Estimated by a model fitted to DFT

RuAl (110)/InTaO4 (010) stack by surrogate r²SCAN+rVV10 (remark: this method failed a lab check: work of separation) → work of interfacial separation 1.87 J m⁻²
CoGa (110)/SiO2 (100) [P41212] stack by surrogate r²SCAN+rVV10 (remark: this method failed a lab check: work of separation) → work of interfacial separation 2.1 J m⁻²
TiSi2 (111) [Fddd]/Ag2F (10-10) stack by surrogate r²SCAN+rVV10 → work of interfacial separation 1.71 J m⁻²
P4/mmm TaRu(111) on P-3m1 Pd3P2S8(0001) by surrogate r²SCAN+rVV10 (remark: this method failed a lab check: work of separation) → work of interfacial separation 1.26 J m⁻²
MgAu (100)/YPt2 (110) stack by surrogate r²SCAN+rVV10 → work of interfacial separation 3 J m⁻²
Ni2B (101)/TiAl (101) stack by surrogate r²SCAN+rVV10 → work of interfacial separation 4.51 J m⁻²
Cu2SnTe3 (101)/Sn (101) stack by surrogate r²SCAN+rVV10 → work of interfacial separation 0.71 J m⁻²
RbNdS2 (0001)/BeSe (110) stack by surrogate r²SCAN+rVV10 → work of interfacial separation 0.21 J m⁻²